Surrogate-model predictions

Fm-3m HoTe(100) on Fm-3m CaSe(100) by ML-estimated r2SCAN+rVV10 (remark: this method failed a lab check: work of separation) → ideal work of separation (W_sep) 0.91 J m-2
D03 LaMg₃ (111) covered by cubic LaB₆ (111) by ML-estimated r2SCAN+rVV10 → ideal work of separation (W_sep) 1.79 J m-2
cubic SiGe (110) covered by orthorhombic SiSe₂ (110) by ML-estimated r2SCAN+rVV10 → ideal work of separation (W_sep) 0.33 J m-2
Imm2 Cu2SnTe3(010) on Pm-3m FeNi3(111) by ML-estimated r2SCAN+rVV10 → ideal work of separation (W_sep) 1.82 J m-2
6H SiC(0001)B on R-3m B6P(0001) by ML-estimated r2SCAN+rVV10 → ideal work of separation (W_sep) 5.79 J m-2
cubic KZnF₃ (110) covered by hexagonal Be (0001) by ML-estimated r2SCAN+rVV10 (remark: this method failed a lab check: work of separation) → ideal work of separation (W_sep) 0.74 J m-2
cubic V₃Ge (110) covered by α-Pt₂Si (100) by ML-estimated r2SCAN+rVV10 → ideal work of separation (W_sep) 4.66 J m-2
P4/mmm CuAu(110) on Pnma SrGd2O4(100) by ML-estimated r2SCAN+rVV10 (remark: this method failed a lab check: work of separation) → ideal work of separation (W_sep) 0.74 J m-2